ML-r2SCAN+rVV10 gives the 1T-TaS2/ML MoSi2N4 contact a work of adhesion W_adh for rigid separation of 0.3 J/m^2.

ML-r2SCAN+rVV10 gives the Pt3Sn(111)/ML MoS2 contact a work of adhesion W_adh for rigid separation of 0.9 J/m^2.

ML-r2SCAN+rVV10 predicts that the ZrTe2/ML PdS2 contact has a work of adhesion W_adh for rigid separation of 0.3 J/m^2.

ML-r2SCAN+rVV10 gives monolayer PdS2 on PtTe a work of adhesion W_adh for rigid separation of 0.3 J/m^2.

ML-r2SCAN+rVV10 gives the Ir(110)/ML SnS contact a work of adhesion W_adh for rigid separation of 3.6 J/m^2.

ML-r2SCAN+rVV10 predicts that monolayer GaSe on Hf(0001) has a work of adhesion W_adh for rigid separation of 4.3 J/m^2.

ML-r2SCAN+rVV10 predicts that the In(001)/ML SnS contact has a work of adhesion W_adh for rigid separation of 0.5 J/m^2.

ML-r2SCAN+rVV10 gives the VS2/ML phosphorene contact a work of adhesion W_adh for rigid separation of 0.3 J/m^2.

ML-r2SCAN+rVV10 gives the TaC(100)/ML SnO contact a work of adhesion W_adh for rigid separation of 0.7 J/m^2.

ML-r2SCAN+rVV10 predicts that monolayer h-BN on Ta(110) has a work of adhesion W_adh for rigid separation of 0.3 J/m^2.

ML-r2SCAN+rVV10 gives the Cd(10-10)/ML ZrSe3 contact a work of adhesion W_adh for rigid separation of 0.7 J/m^2.

ML-r2SCAN+rVV10 gives monolayer GaS on Pb(110) a work of adhesion W_adh for rigid separation of 0.3 J/m^2.